1. HgCdSe (Hg content 56.25%)–In₀.₈₁₂₅Ga₀.₁₈₇₅P₀.₇₅Sb₀.₂₅ heterointerface on a (110) GaSb substrate: ML-HSE06 + SOC (remark: this method failed a lab check) valence band offset E_v(Hg₀.₅₆₂₅Cd₀.₄₃₇₅Se) − E_v(In₀.₈₁₂₅Ga₀.₁₈₇₅P₀.₇₅Sb₀.₂₅) -0.43 eV
2. LaGaOSe2 (P21): ML-r²SCAN average linear thermal expansion coefficient at room temperature 10.5 10⁻⁶/K
3. Sn₄Ge₁₉Sb₆Br₆ (P4̄3n, #218): ML-r2SCAN0 low-frequency dielectric constant 16.6
4. Sb3SBr7 (Cm): ML-r2SCAN+rVV10 predicted bandgap energy 2.12 eV
5. amorphous Si-Ti-O-N (cation ratio Si:Ti = 82:18, N/(N+O) = 0.14): ML-HSE06 (remark: a learned potential made the glass) predicted energy gap including band tails 3.50 eV
6. Ta₄Nb₂W₅ (P1̄, #2): ML-r²SCAN incompressibility 244 GPa
7. Sr₂[B₃O₄(OH)₄]Br (P2₁/c, #14): ML-r²SCAN predicted bandgap energy 5.73 eV
8. (311) ScAl₂ surface (Fd3̄m, #227): ML-r²SCAN specific surface energy 1.50 J m⁻²
9. C₁₆H₁₀I₂O₂ (Pm, #6): ML-r2SCAN, quasi-harmonic to first order r²SCAN orientation-averaged coefficient of linear thermal expansion at room temperature 21.3 10⁻⁶/K
10. CrPt2 (I41/amd), (110) surface: ML-r²SCAN oxygen adsorption energy calculated with the r²SCAN functional -0.40 eV
11. (101̄0) CaIrSn surface (P6̄2m, #189): ML-RPBE RPBE E_ad(CH₃) 0.58 eV
12. SnGeS2 (R3m), Sn migration by the vacancy mechanism, charge: 2, path: the easiest: ML-HSE06 on a learned potential's paths E_m 0.59 eV